Machine-learning estimates, not calculations

Crystal & Method & Remark & Work of separation [J/m²] \\
\hline
Fm-3m Rh2P(111) on Fm-3m ZrN(100) & ML-estimated r²SCAN+rVV10 & - & 2.63 \\
ditantalum nitride (10-10) [P-31m] on top of LiTa3O8(110) [C2/c] & ML-estimated r²SCAN+rVV10 & this method failed a lab check: work of separation & 1.7 \\
yttrium scandate (100) [Pnma] on top of germanium(110) [Fd-3m] & ML-estimated r²SCAN+rVV10 & - & 1.34 \\
zirconium ditelluride (0001) [P-3m1] on top of Zr5Si3(0001) [P6_3/mcm] & ML-estimated r²SCAN+rVV10 & - & 1.7 \\
I4/mmm NbGa3(112) on F-43m GaAs(110) & ML-estimated r²SCAN+rVV10 & this method failed a lab check: work of separation & 1.29 \\
dirhodium phosphide (110) [Fm-3m] on top of LuMg(100) [Pm-3m] & ML-estimated r²SCAN+rVV10 & - & 3.99 \\
Nb2B3(111) [Cmcm] on top of TaNi3(010) [Pmmn] & ML-estimated r²SCAN+rVV10 & - & 4.48 \\
tin(100)/nickel germanide (111) stack & ML-estimated r²SCAN+rVV10 & this method has passed no lab check, and failed one on pairs that react & 1.35 \\
titanium disilicide (001) [Fddd] on top of hafnium dihydride (112) [I4/mmm] & ML-estimated r²SCAN+rVV10 & - & 2.67 \\
Pd3S(001) [Cmcm] on top of CoPt(101) [P4/mmm] & ML-estimated r²SCAN+rVV10 & - & 2.58 \\
molybdenum dioxide (100) [P2_1/c] on top of zinc fluoride (101) [P4_2/mnm] & ML-estimated r²SCAN+rVV10 & this method failed a lab check: work of separation & 2.56 \\
niobium diarsenide (001) [C2/m] on top of cesium(100) [Im-3m] & ML-estimated r²SCAN+rVV10 & - & 1.07 \\
Ti6Ge5(110) [Ibam] on top of ScPt(110) [Pm-3m] & ML-estimated r²SCAN+rVV10 & - & 2.59 \\
zirconia(100) [P4_2/nmc] on top of lanthanum aluminate (110) [Pm-3m] & ML-estimated r²SCAN+rVV10 & - & 2.29 \\
YPt3(100) [Pm-3m] on top of Mo3B2(110) [P4/mbm] & ML-estimated r²SCAN+rVV10 & - & 5.24 \\
ScNiBi(110) [F-43m] on top of calcium titanate (001) [Pnma] & ML-estimated r²SCAN+rVV10 & - & 1.07 \\
I-42d CuAlSe2(110) on P-3m1 MgI2(01-11) & ML-estimated r²SCAN+rVV10 & - & 0.2 \\
P4/mmm Sr2Nb5O9(001) on Fm-3m NaI(100) & ML-estimated r²SCAN+rVV10 & this method failed a lab check: work of separation & 0.6 \\
lanthanum(111)/polar orthorhombic hafnia-type hafnium oxide (110) stack & ML-estimated r²SCAN+rVV10 & this method failed a lab check: a work of adhesion's change between two substrates & 1.83 \\
tungsten(100) [Im-3m] on top of tantalum disilicide (0001) [P6_422] & ML-estimated r²SCAN+rVV10 & - & 5.18 \\
indium(110) [I4/mmm] on top of RuGa2(010) [Fddd] & ML-estimated r²SCAN+rVV10 & this method failed a lab check: work of separation & 2.11 \\
Pm-3m YMg(100) on P63/mmc Ti2AlN(0001) & ML-estimated r²SCAN+rVV10 & - & 2.96 \\
indium(101)/palladium silicide (10−11) stack & ML-estimated r²SCAN+rVV10 & this method has passed no lab check, and failed one on pairs that react & 1.94 \\
rhodium(001)/magnesium aluminate (001) stack & ML-estimated r²SCAN+rVV10 & this method failed a lab check: a work of adhesion's change between two substrates & 1.21 \\
thallium bromide (110) [Pm-3m] on top of lanthanum tantalate (100) [P2_1/c] & ML-estimated r²SCAN+rVV10 & - & 0.9 \\
Fm-3m HfB12(110) on Pm-3m SrMg(110) & ML-estimated r²SCAN+rVV10 & - & 2.91 \\
P-3m1 Ag2F(10-10) on Im-3m W(111) & ML-estimated r²SCAN+rVV10 & - & 2.96 \\
P63/mmc PtSb(10-10) on P-6m2 WC(10-10) & ML-estimated r²SCAN+rVV10 & - & 1.52 \\
Sb(0001) on HfSi2(111) (C49 structure) & ML-estimated r²SCAN+rVV10 & this method has passed no lab check, and failed one on pairs that react & 0.8 \\
magnesium diboride (10-11) [P6/mmm] on top of Ba3P4(100) [Fdd2] & ML-estimated r²SCAN+rVV10 & this method failed a lab check: work of separation & 1.29 \\
phosphorus pentoxide (100) [Pnma] on top of NaInSe2(10-14) [R-3m] & ML-estimated r²SCAN+rVV10 & - & 0.24 \\
Ag2BaGeS4(110) [I-42m] on top of In4Sn3O12(100) [P-1] & ML-estimated r²SCAN+rVV10 & - & 1.4 \\